# Estimates from a network trained on simulations for materials that may not exist (not calculations)

## Ba2MgTeO6 (Fm-3m), O vacancy (V_O), at the chemical potential limit most favorable to the defect
ML-r2SCAN with HSE06 band edges results
remark: further charges may be stable
formation energy (E_F = E_g/2): 1.31 eV

## BaTeF6 (P-1), antisite F on the Ba sublattice (F_Ba), at the chemical potential limit most favorable to the defect
ML-r2SCAN with HSE06 band edges results
remark: further charges may be stable
formation energy (E_F = E_g/2): 0.03 eV